Surrogate-model predictions

surrogate HSE06 predicts that the (Y_Al–In_Al) defect complex in wurtzite AlN (P63mc, no. 186) (remark: shallow levels aren't counted) has an E(+/0) - E_VBM of 0.13 eV.

surrogate HSE06 predicts that the (Na_i–K_Mg) defect complex in rock salt MgO (remark: shallow levels aren't counted) has an E(+/0) - E_VBM of 0.43 eV.

ML-HSE06 predicts that Cu on Hf's site next to interstitial Cu in monoclinic HfO2 (P21/c) (remark: shallow levels aren't counted) has an E(2-/4-) - E_VBM of 5.58 eV.

ML-estimated HSE06 gives the (Na_i–Mg_Ga) defect complex in beta-Ga2O3 (C2/m, no. 12) (remark: shallow levels aren't counted) an E(+/0) - E_VBM of 0.44 eV.

surrogate HSE06 gives C on Ge's site next to interstitial Ge in diamond-cubic Ge (Fd-3m) (remark: shallow levels aren't counted) an E(2+/0) - E_VBM of 0.26 eV.

ML-HSE06 gives the (F_i–C_N) defect complex in hexagonal BN (remark: shallow levels aren't counted) an E(-/2-) - E_VBM of 3.9 eV.

ML-predicted HSE06 gives a vacancy of O next to interstitial Ni in α-Al2O3 (R-3c) (remark: shallow levels aren't counted) an E(2+/+) - E_VBM of 3.36 eV.

estimated HSE06 predicts that the (Nb_Y–C_Y) defect complex in cubic Y2O3 (Ia-3, no. 206) (remark: shallow levels aren't counted) has an E(0/-) - E_VBM of 4.18 eV.